Estimates for ideal, clean interfaces

{"formula": "P63/mmc Hf2S(0001) on P63/mmc Ru2B3(10-12)", "xc": "ML-estimated r²SCAN+rVV10", "interfacial work of separation [J/m^2]": 5.02}
{"formula": "P4/mmm CuAu(001) on Pmmn Cu3Al(021)", "xc": "ML-estimated r²SCAN+rVV10", "interfacial work of separation [J/m^2]": 3.1}
{"formula": "Hf5Ge3(10-10)/zirconium monosilicide (010)", "xc": "ML-estimated r²SCAN+rVV10", "interfacial work of separation [J/m^2]": 3.57}
{"formula": "copper(100)/gallium(001)", "xc": "ML-estimated r²SCAN+rVV10", "interfacial work of separation [J/m^2]": 2.29}
{"formula": "tantalum diboride (10-11)/beryllium silicon nitride (100)", "xc": "ML-estimated r²SCAN+rVV10", "remark": "this method failed a lab check: work of separation", "interfacial work of separation [J/m^2]": 2.24}
{"formula": "I4/mmm WSi2(110) on Fm-3m Al(100)", "xc": "ML-estimated r²SCAN+rVV10", "interfacial work of separation [J/m^2]": 2.87}
{"formula": "R32 Ni3Se2(10-11) on Pm-3m LaPb3(110)", "xc": "ML-estimated r²SCAN+rVV10", "interfacial work of separation [J/m^2]": 1.3}
{"formula": "Fdd2 PtF4(110) on Pnna SnWO4(010)", "xc": "ML-estimated r²SCAN+rVV10", "interfacial work of separation [J/m^2]": 0.87}
{"formula": "Pm-3m CsBr(100) on I-42d MgGeAs2(001)", "xc": "ML-estimated r²SCAN+rVV10", "interfacial work of separation [J/m^2]": 0.8}
{"formula": "HfW2(100)/Cr5B3(101)", "xc": "ML-estimated r²SCAN+rVV10", "interfacial work of separation [J/m^2]": 6.04}
{"formula": "potassium(111)/calcium chromate (100)", "xc": "ML-estimated r²SCAN+rVV10", "remark": "this method failed a lab check: work of separation", "interfacial work of separation [J/m^2]": 1.03}
{"formula": "hexagonal gallium nitride (10-10)/indium fluoride (10-14)", "xc": "ML-estimated r²SCAN+rVV10", "interfacial work of separation [J/m^2]": 2.19}